Surrogate-model predictions

3C-SiC in F4̄3m, #216, carbon-vacancy-assisted migration of carbon-site bismuth, -1 charge state / surrogate hybrid DFT (HSE06) / migration barrier: 5.53 eV
monoclinic HfO₂, (Liᵢ + Y_Hf) complex / ML-estimated hybrid DFT (HSE06) / E_bind (positive means attraction) for Y_Hf⁻¹ + Liᵢ⁺¹ ⇌ (Y_Hf-Liᵢ)⁰: 0.32 eV
zincite (ZnO), (Naᵢ + Be_Zn) complex / estimated hybrid DFT (HSE06) / E_bind (positive means attraction) for Be_Zn⁰ + Naᵢ⁺¹ ⇌ (Be_Zn-Naᵢ)⁺¹: 0.22 eV
zircon-type HfSiO₄, (Re_Hf + La_Si) complex / surrogate hybrid DFT (HSE06) (remark: shallow levels aren't counted) / (0/−1) charge transition level above the VBM: 4.33 eV